A fitted model's guesses for real and hypothetical materials:

Q: What does ML-r2SCAN give for La2RhGa4Al2 in I4/mmm?
A: The CIE 1976 lightness is 80.

Task: estimate the ML-PBEsol+U result for rhodium orthophosphate in P-1.
Answer: wavenumber of the highest-lying longitudinal polar phonon 1153 1/cm

Task: estimate the ML-r2SCAN result for KNaVMoF6 in P4/nmm.
Answer: cohesion energy 4.6 eV per atom

Task: estimate the ML-r2SCAN result for Nb4Ru5Al in P4/mmm.
Answer: visible transmittance T_vis at a film thickness of 10 nm 14 %

Q: What does ML-r2SCAN give for V4Co5As5 in I-4 (at a temperature of 300 K)?
A: The median lifetime of heat-carrying phonons is 26 ps.

Task: estimate the ML-r2SCAN result for Mg3Sb2Zn4 in C2/m (remark: probably metallic, and in good metals electrons carry most of the heat).
Answer: minimum lattice thermal conductivity κ_min 0.58 W/m·K

Task: estimate the ML-r2SCAN+U result for BaMn3O6 in R3.
Answer: energy separation to the next conduction band of the same spin 0.1 eV

Task: estimate the ML-r2SCAN+rVV10 result for CsLi5Te3 in P42/mnm.
Answer: electron mass m* in the basal (ab) plane 0.5 m₀

Task: estimate the ML-PBEsol+U result for Ba2V3O9 in P21.
Answer: highest transverse thin-film piezoelectric coefficient e_31,f 0.4 C m⁻²

Q: What does ML-r2SCAN shifted to the HSE06 gap give for Al3In2Ga10Co5N20 in I-42m?
A: The direct absorption onset at α = 1 μm⁻¹ is 1.9 eV.

Q: What does ML-r2SCAN + spin-orbit coupling give for KRb2Mn2P9 in C2/m?
A: The magnitude of the valence-band spin splitting is 0.0 meV.

Task: estimate the ML-r2SCAN result for the (0001) surface plane of dinickel phosphide in P63/mmc.
Answer: direction-averaged surface stress (tensile positive) 2.1 N/m